Estimated by a model fitted to DFT

Task: estimate the estimated r2SCAN+rVV10 result for hexagonal Hf5Si3 (0001) deposited on face-centered cubic Pt (100).
Answer: work of separation 6.4 J/m²